Ga(010) on CaF2(111) (fluorite structure) by ML-r2SCAN+rVV10 (remark: this method failed a lab check) -> θ_c 141 °
ZrC (110)–Cu (001) interface by ML-r2SCAN+rVV10 (remark: this method failed a lab check) -> θ_c 47 °
TiC (110)–Ta (110) interface by ML-r2SCAN+rVV10 (remark: this method failed a lab check) -> θ_c 22 °
Ta-terminated tungsten carbide-structured TaN (10−11)–Rh (001) interface by ML-r2SCAN+rVV10 (remark: this method failed a lab check) -> θ_c 35 °
Rh(111) on WSi2(001) (molybdenum disilicide structure) by ML-r2SCAN+rVV10 (remark: this method failed a lab check) -> θ_c 20 °
ZnTiO3 (0001)–Ir (001) interface by ML-r2SCAN+rVV10 (remark: this method failed a lab check) -> θ_c 129 °
zinc blende-structured SiC (110)–Cr (110) interface by ML-r2SCAN+rVV10 (remark: this method failed a lab check) -> θ_c 76 °
corundum-structured Al2O3 (11−20)–Ga (010) interface by ML-r2SCAN+rVV10 (remark: this method failed a lab check) -> θ_c 107 °